At the ML-r2SCAN+U level, In₂ZnF₄ in #139 shows a CBM effective mass of 0.43 mₑ.
According to ML-r2SCAN+rVV10 with HSE06 band edges, the WO₃(001)/YTaO₄(001) heterojunction has a valence band offset ΔEv (positive if lower in YTaO₄) of -0.59 eV.
According to ML-r²SCAN, In₂IrSc in #63 has a plasma frequency of 4.23 eV.
According to an ML model of the study of adsorption in HSE06+D4 (starting from r2SCAN's structures), a (001)-oriented Pd₃MoV surface in #12 has a ΔE_H* (HSE06+D4) of -0.49 eV.
At the ML-r²SCAN level, ZnSr₂Se₃ in #62 shows a shear modulus G of 25.3 GPa.
According to ML-r2SCAN+rVV10 with HSE06 band edges, the BeF₂(101̄1)/BP(110) heterojunction has a valence band offset ΔEv (positive if lower in BP) of -6.36 eV.
According to ML-HSE06, silicon replacing magnesium in Zn₂MgTe₃ in #9 (remark: further charges may be stable) has a trap level Et − Ev (0/-) of 2.22 eV.
At the ML-r2SCAN with HSE06's shift level, amorphous Ga65Ge18B17 oxide (remark: a learned potential made the glass; this method failed a lab check) shows an estimated E_Tauc of 3.90 eV.
According to ML-r²SCAN, the crystalline Mo₃Ru/amorphous HfO₂ interface, with 7 interfacial O atoms per nm² (remark: a learned potential made the glass) has a work of separation W_sep without relaxation of 2.63 J/m^2.
According to ML-r²SCAN, PbSr₄O₅ in #79 (temperature: 300) has an average lattice thermal conductivity κL at 300 K without isotope scattering (Boltzmann transport equation, r2SCAN) of 2.56 W/(m K).
At the ML-r2SCAN with hybrid band edges level, the amorphous Ca₀.₆Si₀.₄O₁.₄–GaN interface (remark: a learned potential made the glass; this method failed a lab check) shows a conduction band offset (Ca₀.₆Si₀.₄O₁.₄ minus GaN) of 2.45 eV.
At the ML-r2SCAN+rVV10 level, amorphous Sc₂O₃/B₂O₃-doped SnO₂ (14.1 mol% Sc₂O₃ and 8.6 mol% B₂O₃) (remark: a learned potential made the glass) shows a modulus of elasticity of 123 GPa.
According to an ML model of a dielectric-dependent hybrid+SOC, SrZrO3/Na0.5Ag0.5Nb0.25Sb0.75O3 on SrSnO3(001) (remark: this method failed a lab check) has a valence band offset ΔEv (positive if lower in Na₀.₅Ag₀.₅Nb₀.₂₅Sb₀.₇₅O₃) of -0.81 eV.
According to ML-r²SCAN, Co₅Si₂₀Ni₂Au₃ in #47 has an orientation-averaged linear expansion coefficient α(300 K) of 9.0 10⁻⁶/K.
At the ML-r2SCAN, quasi-harmonic to first order level, TbNi5Ge3 in Pnma shows an αV/3 at 300 K (r2SCAN) of 11.7 10⁻⁶/K.
At the ML-r2SCAN+rVV10 level, Li12Mg6Al in R-3 shows a shear modulus G of 12.8 GPa.
At the ML-PBEsol level, a (211)-oriented RuMo₄B surface in #124 shows a WF of 4.60 eV.
At the ML-r²SCAN level, amorphous Zn37Al30Se17Sn16 oxide (remark: a learned potential made the glass) shows a low-frequency dielectric constant of 11.3.
According to ML-HSE06, InAuPdHf in #216 has an estimated energy gap of 0.00 eV.
According to ML-r2SCAN+rVV10, amorphous Sn59In22Te19 oxide (remark: a learned potential made the glass) has a formation energy per atom (E_form) of -1.69 eV atom⁻¹.
According to ML-G0W0 with spin-orbit coupling, NbGa5Fe3O14 in P-1 has an estimated energy gap of 1.58 eV.
At the ML-HSE06+SOC level, In0.5Ga0.5As/AlAs0.9375P0.0625 on Al0.6875Ga0.3125As(001) (remark: this method failed a lab check) shows a valence band offset ΔEv (positive if lower in AlAs₀.₉₃₇₅P₀.₀₆₂₅) of 0.77 eV.
At the ML-r²SCAN level, the GaRh/amorphous Al₂O₃ interface (remark: a learned potential made the glass; this method failed a lab check) shows an eWF of 4.28 eV.
At the ML-HSE06 level, K2EuCuI6 in I4/mmm shows an estimated energy gap of 0.15 eV.